Estimates, from a fitted model

For each compound: ML-estimated hardness H [GPa]; ML-estimated highest phonon frequency [cm-1]
NB2, 33, 1521
rhombohedral Co17Y2 (space group No. 166), 5.0, 308
lithium chlorate (LiClO3), 1.6, 997
HgRh, 1.6, 180
Ti0.26Hf0.37Zr0.37Ni0.25Pt0.75Sn, 7.4, 239
InCrP3, 6.2, 447
CaIn3Ni0.2Au2.8, 3.2, 189
tetragonal Rh2Mn0.9Sb1.1 (space group No. 139), 4.7, 228
Ho2.3La0.7NbO7, 9, 851
Pb0.9Al0.07Sb1.93Ti0.1Ta0.01O6, 4.8, 776
tetragonal Hf2.73Ni2Sn0.27 (space group No. 136), 10, 261
Ag2SnAs2Se6, 1.0, 260
Mg2AlZn, 2.9, 308
Zn2CuS3, 2.1, 343
CuErEuO3, 5.9, 555
RhP0.75As0.25, 7.3, 442
MgSrSi, 3.3, 293
Nb2VC3, 31, 668
BaY0.01La0.99FeCuO5.49, 6.4, 646
TbAuSi, 4.0, 297
Cs2RuHg6S4Cl10, 0.70, 450
Ta0.8Ba0.2, 3.6, 198
Co2La, 3.6, 228
Ti0.82Ta0.1Al0.33Ge0.75, 8, 407
Hf2.2Ni2Sn0.8, 12, 260
EuSe3, 1.7, 235
orthorhombic AgNdBaS3 (space group No. 62), 2.3, 268
Co2Be2CaBaAs4, 6.1, 496
NbGa0.95Bi0.05O4, 9, 909
Mo3Tl3PSe9, 1.5, 449
cubic Cu2MnO4 (space group No. 227), 6.8, 669
Al4GeC4, 10, 858